Estimates from a network trained on simulations for materials that may not exist (not calculations)

CaTiO₃ (calcium titanate) (R3c), at 300 kelvin by ML-r2SCAN+U -> percent of lattice heat conduction due to interband phonon tunneling 13.0
MgPtF₆ (P3̄1c), at 300 kelvin by ML-r2SCAN+U -> percent of lattice heat conduction due to interband phonon tunneling 4.9
CH₃CeO₇S (P4₃), at 300 kelvin by ML-r2SCAN+U -> percent of lattice heat conduction due to interband phonon tunneling 31.9
FeF3 (P321), at 300 K by ML-r2SCAN -> percent of lattice heat conduction due to interband phonon tunneling 12.4
NdIn3(BO3)4 (R32), at 300 K by ML-r2SCAN -> percent of lattice heat conduction due to interband phonon tunneling 15.5
Ba₂MnN₃ (P1̄), at 300 kelvin by ML-r2SCAN -> percent of lattice heat conduction due to interband phonon tunneling 7.0
Sr₇FeSi₄O₁₆ (P1̄), at 300 kelvin by ML-r2SCAN+U -> percent of lattice heat conduction due to interband phonon tunneling 39.3
Y₂AlSbO₇ (Imma), at 300 kelvin by ML-r2SCAN -> percent of lattice heat conduction due to interband phonon tunneling 16.7
U₂SiSe₄ (Pnma), at 300 kelvin by ML-r2SCAN -> percent of lattice heat conduction due to interband phonon tunneling 8.3
CuPtF₆ (C2), at 300 kelvin by ML-r2SCAN+U -> percent of lattice heat conduction due to interband phonon tunneling 9.6
RbLiO (Pnma), at 300 kelvin by ML-r2SCAN -> percent of lattice heat conduction due to interband phonon tunneling 12.3
BaZnCr₂O₈ (R3̄), at 300 kelvin by ML-r2SCAN -> percent of lattice heat conduction due to interband phonon tunneling 16.1